ML estimates for possibly hypothetical materials (not calculations):

We ran ML-RPBE on a (001)-oriented surface of thallium chromium selenide Tl2Cr3Se6 (space group #12) and found that its E_ads(O) from RPBE is 1.78 eV.

When the (10-12) surface of TaV4S8 (space group P63/mmc) is calculated with ML-r2SCAN, the H adsorption energy (r2SCAN) is -0.38 eV.

When the (0001) surface of Mg3Sc2Ge3 (space group P63/mcm) is calculated with an ML model of the study of adsorption in HSE06 (starting from r²SCAN's structures), the HSE06 adsorption energy of H is -0.50 eV.

When a (100)-oriented surface of intermetallic Li15In4 (space group #220) is calculated with ML-RPBE, the E_ads(H) from RPBE is -0.45 eV.